{"formula": "CdEr2Os", "sg": "P4/mmm, No. 123", "xc": "ML-r²SCAN+rVV10", "remark": "4f levels left out", "estimated band gap [eV]": 0.00}
{"formula": "Ba3Sr10SiO27", "sg": "I4/mcm", "xc": "ML-r²SCAN", "estimated band gap [eV]": 3.25}
{"formula": "Ga4Ge16MgOs12Zn12", "sg": "I-43m, No. 217", "xc": "ML-r²SCAN", "estimated band gap [eV]": 0.37}
{"formula": "Cu3V4Te8", "sg": "R3m", "xc": "ML-r²SCAN+rVV10", "estimated band gap [eV]": 0.00}
{"formula": "K2Ag2NpSe4", "sg": "C2/m", "xc": "ML-r²SCAN", "estimated band gap [eV]": 0.71}
{"formula": "AgGa5Se8", "sg": "C2, No. 5", "xc": "ML-optB86b-vdW", "estimated band gap [eV]": 0.33}
{"formula": "ordered GeTe0.5S0.5", "sg": "Pmc2_1, No. 26", "xc": "ML-rev-vdW-DF2", "estimated band gap [eV]": 0.29}
{"formula": "Ag6AuBi", "sg": "P4/mmm, No. 123", "xc": "ML-r²SCAN", "estimated band gap [eV]": 0.00}